Estimates, from a fitted model

compound | ML-estimated Debye temperature θ_D [kelvins]
CuTe0.3Ru2Se3.7 is 220
Mg₂Sb₀.₉₃Ge₀.₀₇ is 290
Mn₃Si₂S₆ is 290
TiP₂ is 640
BaCu₃Rh₄O₁₂ is 450
Tl2Ni3 is 230
Co₀.₈₅Ni₀.₁₅O is 510
As₃Si₂Te₆ is 200
Tb₄IrCa (F4̄3m) is 180
NiPO₃ is 490
LaAu₂Ge is 170
Nb1.9Ni2Sn1.1 is 290
Mn3Ga0.9Sn0.1C is 420
HoMn₂Ge₂ is 330
Re₂Sb₄Te₈ (R3̄) is 150
Co₀.₈₆Fe₁.₁₄CrGa is 420
LaGa₄Ge₂Ir is 290
La₀.₉Y₀.₁ReBr₂N is 180
Sr2CrPbO6 is 270
ScPd₂Sb₂Ge is 260
YbY₂AgS₅ is 260
K4InSb12 is 170
Zr₅Ge₁.₄₅Ru₁.₅₅ is 310
Mn₁.₂Hf₀.₈SnRh is 300
B₂STe₂ is 200
NbOs is 330
Mo0.94W0.06N0.91 is 620
NdGe₅Pt is 270
Au₂S₀.₀₅O₂.₉₅ is 240
InFe₂Te₃ is 170
BaCu₂GeSe₂S₂ (P3₂21) is 260
Ca₂CuTe₀.₃W₀.₇O₆ is 440